Within ML-r²SCAN+rVV10, Ba4Sc7In3Se19 [P2/c] is found to have a κL (avg., isotopically pure, 300 K, r2SCAN-BTE) of 0.92 W m⁻¹ K⁻¹.

NaIn2I3 [Immm] was studied in ML-r²SCAN+rVV10, where its effective mass of holes equals 0.40 m_e.

Within ML-DFT-r2SCAN, Na8Fe7IrO16 [Cmm2] is found to have a modulus of rigidity of 39.7 GPa.

the MgS–InxAl1−xP (x = 0.625) heterointerface on In0.75Al0.25As(001) was studied in ML-HSE06 with spin–orbit coupling (remark: this method failed a lab check), where its conduction band offset of the second layer with respect to the first layer equals -0.42 eV.